| Formula | Symmetry | System | Theory | Remark | Result |
|---|---|---|---|---|---|
| Sb(0001) contact to 1L ZrSe2 | - | - | ML-r2SCAN+rVV10 | - | work of adhesion W_adh for rigid separation 0.27 J/m^2 |
| a-SiO2/a-HfO2 interface with Lu–In oxide interlayer (cation ratio 75:25) | - | - | ML-r2SCAN meta-GGA | a learned potential made the glass; this method failed a lab check; the HfO2 is largely crystalline | shift in threshold voltage -0.193 V |
| In0.25Ga0.75As0.25Sb0.75/In0.125Al0.875As0.6875Sb0.3125 on a (001) GaSb substrate | - | - | ML-HSE06+SOC | this method failed a lab check | band offset VBM(In0.25Ga0.75As0.25Sb0.75) − VBM(In0.125Al0.875As0.6875Sb0.3125) 0.49 eV |
| amorphous SiTaOxNy (Si:Ta = 94:6, O:N = 68:32) | - | - | ML-r2SCAN meta-GGA | a learned potential made the glass | estimated bandgap energy with band tails included 2.66 eV |
| LuB3O6 | R3c | - | ML-r2SCAN+rVV10 | - | estimated energy band gap 5.75 eV |
| tetragonal AlGaAs2(100) [zincblende (110)]/cubic RuS2(100) interface | - | - | ML-r2SCAN+rVV10 | this method failed a lab check | interface separation energy 1.32 J/m^2 |
| Ag2BeSn3Se8 | R-3m | - | ML-HSE06 hybrid DFT | - | estimated energy band gap 0.64 eV |
| amorphous Si38Zr38Mg24 oxynitride with 50% N | - | - | ML-r2SCAN meta-GGA | a learned potential made the glass | static relative permittivity 16.0 |
| Al2Cu3Ag2As3 | P-6 | - | ML-r2SCAN+rVV10 | - | estimated energy band gap 0.00 eV |
| Cu(001) on ZrO2(111) (baddeleyite structure) | - | - | ML-r2SCAN+rVV10 with HSE06 band edges | - | φ_Bn 1.26 eV |
| tetragonal BaSe3(001)/monoclinic Al2O3(100) interface | - | - | ML-r2SCAN+rVV10 | this method failed a lab check | interface separation energy 0.22 J/m^2 |
| Hf (hafnium) | P63/mmc | dilute Rh solute | ML-r2SCAN meta-GGA | - | enthalpy of dissolution of the solute from its elemental form -0.20 eV |
| amorphous Ge10Sb9Si10Te71 | - | - | ML-r2SCAN+D3 | a learned potential made the glass | estimated E_gap (excl. tail states) 1.01 eV |
| Ca3AlSnSbI14 | P1 | - | ML-r2SCAN+rVV10 | - | effective mass of electrons 1.54 m_e |
| In0.8125Al0.1875As0.6875P0.3125/Cd0.3125Mg0.6875S0.0625Se0.9375 on InP(001) | - | - | ML-HSE06+SOC | this method failed a lab check | band offset VBM(In0.8125Al0.1875As0.6875P0.3125) − VBM(Cd0.3125Mg0.6875S0.0625Se0.9375) 1.27 eV |
| SrMnGeO5 | Pbam | - | ML-r2SCAN+U | - | hole mass 4.2 m_e |
| ScMn3GeC | P6/mmm | - | ML-r2SCAN meta-GGA | - | intraband plasma frequency 2.39 eV |
| amorphous Zn0.79Ge0.16Sn0.05O1.21 | - | - | ML-r2SCAN+rVV10 | a learned potential made the glass | Young modulus 90 GPa |
| Nd2WN2 | P42/mnm | - | ML-r2SCAN meta-GGA | - | compression modulus 159 GPa |
| SrYMgTaO6 | Pc | - | ML-r2SCAN, quasi-harmonic to first order | - | mean linear thermal expansion coefficient at 300 K from r2SCAN 8.8 ×10⁻⁶ K⁻¹ |
| Ba3Cd6GaSi2Ge4 | P-4m2 | (001) surface | ML-r2SCAN+rVV10 | - | work function 3.40 eV |
| NiAl(110) on SiO2(111) (α-cristobalite structure) | - | - | ML-r2SCAN+rVV10 with HSE06 band edges | - | φ_Bn 4.49 eV |
| CaY2Mg5 | P4/n | - | ML-r2SCAN meta-GGA | - | intraband plasma frequency 3.20 eV |
| SrAuP | P-6m2 | - | ML-r2SCAN meta-GGA | - | intraband plasma frequency 2.11 eV |